Approximate values from a learned model for materials that may not exist (not simulated directly).

We ran ML-r²SCAN on a (01-12) slab of rhombohedral ordered Sr0.125Ca0.875SnSe3 (R-3) (from the bulk band edges) and found that its E_vac − E_VBM is 5.7 eV.
When a (1 1 0) slab of monoclinic Ag2GeSe2O (C2/c) (from the bulk band edges) is calculated with ML-HSE06, the E_vac − E_VBM is 6.0 eV.
We ran ML-HSE06 on a (0 0 1) slab of monoclinic LiDy(CO3)2 (C2/c) (from the bulk band edges) (remark: 4f levels left out) and found that its E_vac − E_VBM is 8.5 eV.
When a (1 0 0) slab of tetragonal CsTl2VSe4 (P-42m) (from the bulk band edges) is calculated with ML-r²SCAN+rVV10, the E_vac − E_VBM is 5.2 eV.
We ran ML-r²SCAN+rVV10 on a (2 1 0) slab of orthorhombic Ag2Rh2P2S11 (Pnma) (from the bulk band edges) and found that its E_vac − E_VBM is 5.8 eV.
When a (1 0 0) slab of orthorhombic CuIn2Ge2N5 (Pna21) (from the bulk band edges) is calculated with ML-r²SCAN, the E_vac − E_VBM is 4.9 eV.
When a (11-20) slab of rhombohedral TlCl3 (R-3c) (from the bulk band edges) is calculated with ML-r²SCAN+rVV10, the E_vac − E_VBM is 8.7 eV.
When a (6 0 -1) slab of monoclinic Y4MnN5 (C2/m) (from the bulk band edges) is calculated with ML-r²SCAN, the E_vac − E_VBM is 3.0 eV.
When a (1 0 1) slab of monoclinic Rb2Ce2USe6 (C2/m) (from the bulk band edges) is calculated with ML-HSE06, the E_vac − E_VBM is 4.8 eV.
When a (0 1 0) slab of monoclinic Cd8Si7Ag16Ge3S35 (C2/c) (from the bulk band edges) is calculated with ML-r²SCAN+rVV10, the E_vac − E_VBM is 5.8 eV.
When a (2 0 -1) slab of monoclinic Sr2Ta6O15(TeO3)2 (C2/m) (from the bulk band edges) is calculated with ML-r²SCAN, the E_vac − E_VBM is 7.5 eV.
When a (1 1 0) slab of tetragonal CaMg3SiN4 (I41/a) (from the bulk band edges) is calculated with ML-HSE06, the E_vac − E_VBM is 4.1 eV.
We ran ML-r²SCAN+rVV10 on the (100) surface of LaPO4 (P213) (from the bulk band edges) and found that its E_vac − E_VBM is 7.4 eV.
We ran ML-r²SCAN+rVV10 on a (01-15) slab of rhombohedral Ta2Te2O11 (R-3m) (from the bulk band edges) and found that its E_vac − E_VBM is 8.3 eV.
We ran ML-r²SCAN on a (1 1 2) slab of tetragonal HfWCo2Si2 (P-4m2) (from the bulk band edges) and found that its E_vac − E_VBM is 4.9 eV.
We ran ML-HSE06 on the (111) surface of MgCuO2 (Cmcm) (from the bulk band edges) and found that its E_vac − E_VBM is 5.7 eV.